Co7Zn [Fm-3m] by ML-r2SCAN → Poisson's coefficient ν 0.336
Sc2Mo4O15 [Pcca] by ML-r2SCAN → Poisson's coefficient ν 0.206
Mo2Pt [I4/mmm, #139] by ML-r2SCAN → Poisson's coefficient ν 0.306
La2MnBi24Rh7 [P4] by ML-r2SCAN+rVV10 → Poisson's coefficient ν 0.319